Machine-learning estimates, not calculations

Compound; Theory; Remark; Ideal work of separation [J m⁻²]
P3121 GeO2(10-10) on Fd-3m MgAl2O4(111); ML-predicted r2SCAN+rVV10; -; 2.7
orthorhombic Co2Si (101) on a hexagonal MoC (10-11) substrate; ML-predicted r2SCAN+rVV10; -; 4.8
trigonal Co2AlSi2 (0001) on an orthorhombic YCuS2 (100) substrate; ML-predicted r2SCAN+rVV10; this method failed a lab check: work of separation; 0.8
cubic LuMg (110) on a bcc Na (110) substrate; ML-predicted r2SCAN+rVV10; -; 1
Cu(111) on Mo2N(101) (anti-anatase structure); ML-predicted r2SCAN+rVV10; this method has passed no lab check, and failed one on pairs that react; 2.8
rutile IrO2 (110) on a cubic SrCl2 (110) substrate; ML-predicted r2SCAN+rVV10; this method failed a lab check: work of separation; 1.1
orthorhombic Nb2B3 (010) on a marcasite-type CuSe2 (001) substrate; ML-predicted r2SCAN+rVV10; -; 3.3
cubic BaMoO3 (111) on a fcc Ag (110) substrate; ML-predicted r2SCAN+rVV10; -; 1.8
hexagonal CuS (0001) on a tetragonal MgH2 (110) substrate; ML-predicted r2SCAN+rVV10; this method failed a lab check: work of separation; 0.9
bcc W (110) on a rhombohedral Sr3P2O8 (0001) substrate; ML-predicted r2SCAN+rVV10; this method failed a lab check: work of separation; 0.5
orthorhombic FeAl3Si2 (001) on a defect chalcopyrite ZnAl2Te4 (100) substrate; ML-predicted r2SCAN+rVV10; this method failed a lab check: work of separation; 1.1
L12 ThRh3 (110) on a tetragonal CdGeAs2 (110) substrate; ML-predicted r2SCAN+rVV10; this method failed a lab check: work of separation; 3.3